tetragonal Sr5Ge2P (I4/mcm, #140)
functional: ML-r2SCAN meta-GGA
cohesive energy: 3.34 eV/atom

orthorhombic ZrP2 (Pnma, #62)
functional: ML-r2SCAN meta-GGA
cohesive energy: 5.28 eV/atom

triclinic KRbSiI3Cl3 (P1, #1)
functional: ML-r2SCAN+rVV10
cohesive energy: 3.03 eV/atom

triclinic Ag8Fe7TcF32 (P-1, #2)
functional: ML-r2SCAN meta-GGA
cohesive energy: 3.97 eV/atom

tetragonal CsSrNp2O7 (P4/mmm, #123)
functional: ML-r2SCAN meta-GGA
cohesive energy: 5.89 eV/atom

Na4CdAsP (Cm)
functional: ML-r2SCAN meta-GGA
cohesive energy: 2.17 eV/atom

monoclinic Hf3Zn2Ta4 (C2/m, #12)
functional: ML-r2SCAN meta-GGA
cohesive energy: 6.05 eV/atom

monoclinic Al2GeSe4 (C2, #5)
functional: ML-r2SCAN+rVV10
cohesive energy: 3.93 eV/atom

orthorhombic Hf5Ir (Cmme, #67)
functional: ML-r2SCAN meta-GGA
cohesive energy: 6.83 eV/atom

trigonal Cs6K2ScGa3O18 (P3c1, #158)
functional: ML-r2SCAN+rVV10
cohesive energy: 3.93 eV/atom

monoclinic Ba2ErAg5Se6 (C2/m, #12)
functional: ML-r2SCAN meta-GGA
cohesive energy: 3.88 eV/atom

orthorhombic Ba3CuO4 (Pbcm, #57)
functional: ML-r2SCAN+rVV10
cohesive energy: 5.18 eV/atom

rhombohedral SrGa2GePd9 (R3m, #160)
functional: ML-r2SCAN meta-GGA
cohesive energy: 4.23 eV/atom

BaInClF (Cmcm)
functional: ML-r2SCAN meta-GGA
cohesive energy: 4.12 eV/atom

cubic ScTiPdPt (F-43m, #216)
functional: ML-r2SCAN meta-GGA
cohesive energy: 5.53 eV/atom

tetragonal Ti5PdZn2 (I4/mmm, #139)
functional: ML-r2SCAN meta-GGA
cohesive energy: 4.05 eV/atom

C14H11FNb2O3 (Cc)
functional: ML-r2SCAN+rVV10
cohesive energy: 5.48 eV/atom

Ba2La2Si2O9 (P21/c)
functional: ML-r2SCAN meta-GGA
cohesive energy: 6.55 eV/atom

monoclinic ZnSc4S7 (Cm, #8)
functional: ML-r2SCAN meta-GGA
cohesive energy: 5.13 eV/atom

rhombohedral HfZn4Nb2 (R-3m, #166)
functional: ML-r2SCAN meta-GGA
cohesive energy: 3.75 eV/atom

triclinic K3AlIn7F20 (P1, #1)
functional: ML-r2SCAN meta-GGA
cohesive energy: 4.06 eV/atom

TiVSe4 (C2/m)
functional: ML-r2SCAN meta-GGA
cohesive energy: 4.33 eV/atom

orthorhombic Ag2Au3Te (Cmmm, #65)
functional: ML-r2SCAN meta-GGA
cohesive energy: 3.04 eV/atom

rhombohedral Mg4NiPt2 (R-3m, #166)
functional: ML-r2SCAN meta-GGA
cohesive energy: 3.83 eV/atom